Antisite Ga on the In sublattice in CuIn<sub>2</sub>GaSe<sub>4</sub> (I-42m) was studied in ML-HSE (remark: further charges may be stable), where its (+1/0) charge transition level above the VBM equals 0.09 eV.

Cd replacing Ag in AgAsSeO<sub>6</sub> (P-31c) was studied in ML-HSE (remark: further charges may be stable), where its (+1/0) charge transition level above the VBM equals 1.94 eV.

Antisite S on the Au sublattice in LiAuS<sub>2</sub> (R3) was studied in ML-HSE (remark: further charges may be stable), where its (+1/0) charge transition level above the VBM equals 0.99 eV.

Cl on O's site in MoO3 (Pna21) was studied in ML-HSE (remark: further charges may be stable), where its (+1/0) charge transition level above the VBM equals 2.71 eV.

Within ML-HSE, antisite As on the Ga sublattice in ScGa<sub>2</sub>As<sub>3</sub> (Cc) (remark: further charges may be stable) is found to have a (+1/0) charge transition level above the VBM of 0.80 eV.

Within ML-r²SCAN with HSE06 band edges, C replacing O in KLa<sub>5</sub>Ti<sub>5</sub>O<sub>18</sub> (R3) (remark: further charges may be stable) is found to have a (+1/0) charge transition level above the VBM of 2.99 eV.

Within ML-DD-RSH-CAM, Pt on Mg's site in La2MgPtO6 (P21/c) (remark: further charges may be stable) is found to have a (+1/0) charge transition level above the VBM of 2.94 eV.

Within ML-r²SCAN with HSE06 band edges, the H interstitial in Ge(SbO<sub>3</sub>)<sub>2</sub> (Pa-3) (remark: further charges may be stable) is found to have a (+1/0) charge transition level above the VBM of 2.87 eV.

F on O's site in ZnO (P63mc) was studied in ML-r²SCAN with HSE06 band edges (remark: further charges may be stable), where its (+1/0) charge transition level above the VBM equals 2.48 eV.

An O-site vacancy in Zr<sub>7</sub>SnO<sub>8</sub>Se<sub>8</sub> (R3) was studied in ML-r²SCAN with HSE06 band edges (remark: further charges may be stable), where its (+1/0) charge transition level above the VBM equals 1.00 eV.

Within ML-HSE, Al replacing Zn in ZnWN<sub>2</sub> (P6<sub>3</sub>/mmc) (remark: further charges may be stable) is found to have a (+1/0) charge transition level above the VBM of 0.96 eV.

Within ML-r²SCAN with HSE06 band edges, C on O's site in Ba4Ni2O7 (P21/c) (remark: further charges may be stable) is found to have a (+1/0) charge transition level above the VBM of 1.53 eV.